| compound | space group | case | method | activation energy for migration [eV] |
|---|---|---|---|---|
| Tb4Nd2O9 | C2/m | Tb vacancy diffusion, ion charge: -1, path: the easiest | ML-r2SCAN on a learned potential's paths | 2.49 |
| Yb2Mo2O9 | P-1 | Yb migration by the vacancy mechanism, charge: 3, path: the easiest | ML-r2SCAN on a learned potential's paths | 2.21 |
| MoSrO4 | I41/a | Sr vacancy diffusion, ion charge: 2, path: the easiest | ML-r2SCAN on a learned potential's paths | 1.91 |
| GaCu3 | Cmcm | Cu vacancy diffusion, path: the easiest | ML-r2SCAN on a learned potential's paths | 0.60 |
| Sr3La(CN2)2F5 | Cm | F migration by the vacancy mechanism, charge: -1, path: the easiest | ML-r2SCAN on a learned potential's paths | 0.65 |
| InAu | P63/mmc | interstitial Au (Au_i) diffusion, path: the easiest | ML-r2SCAN on a learned potential's paths | 0.45 |
| CuInBr2 | I-42d | Cu migration by the interstitial mechanism, charge: 1, path: the easiest | ML-r2SCAN on a learned potential's paths | 0.01 |
| wurtzite-stannite HgCu2SiS4 | - | interstitial Cu (Cu_i) diffusion, ion charge: 1, path: the easiest | ML-HSE06 on a learned potential's paths | 0.23 |
| Y4Ba3O8 | I4/mmm | Y migration by the vacancy mechanism, charge: 3, path: the easiest | ML-r2SCAN+U on a learned potential's paths | 2.08 |
| CdS | P63mc | Cd migration by the vacancy mechanism, charge: 2, path: the easiest | ML-r2SCAN+rVV10 on a learned potential's paths | 0.82 |
| Ni3Zr | P63/mmc | interstitial Ni (Ni_i) diffusion, path: the easiest | ML-r2SCAN on a learned potential's paths | 0.40 |
| Cr3SiB4 | Pmmm | B vacancy diffusion, path: the easiest | ML-r2SCAN on a learned potential's paths | 0.91 |
| CuSc | Pm-3m | interstitial Cu (Cu_i) diffusion, path: the easiest | ML-r2SCAN on a learned potential's paths | 0.24 |
| Al2ZnSe4 | Imma | Zn vacancy diffusion, ion charge: 2, path: the easiest | ML-r2SCAN+rVV10 on a learned potential's paths | 0.67 |
| MnMgGe3O8 | P63mc | Mg vacancy diffusion, ion charge: 3, path: the easiest | ML-r2SCAN on a learned potential's paths | 1.32 |
| HgCu2SiTeS3 | Cm | Te vacancy diffusion, ion charge: 1, path: the easiest | ML-HSE06 on a learned potential's paths | 0.88 |
| MoCoNi2O6 | R3 | Ni vacancy diffusion, ion charge: 2, path: the easiest | ML-HSE06 on a learned potential's paths | 1.56 |
| Ba3PtGe2 | Pnma | Ba migration by the interstitial mechanism, path: the easiest | ML-r2SCAN on a learned potential's paths | 0.38 |
| SnAl4RbKC6 | P3m1 | Al vacancy diffusion, ion charge: 3, path: the easiest | ML-r2SCAN on a learned potential's paths | 1.56 |
| In4Al4ThHfC8 | P-1 | In vacancy diffusion, path: the easiest | ML-r2SCAN on a learned potential's paths | 1.05 |
| TcMgSr3O6 | R-3c | O vacancy diffusion, ion charge: -2, path: the easiest | ML-r2SCAN+U on a learned potential's paths | 1.14 |
| CdZn3S4 | I-42m | Zn vacancy diffusion, ion charge: 2, path: the easiest | ML-HSE06 on a learned potential's paths | 1.28 |
| MgP8N14 | Cmcm | Mg vacancy diffusion, ion charge: 3, path: the easiest | ML-r2SCAN on a learned potential's paths | 2.40 |
| La3YO6 | Ia-3 | O migration by the interstitial mechanism, charge: -2, path: the easiest | ML-r2SCAN on a learned potential's paths | 1.05 |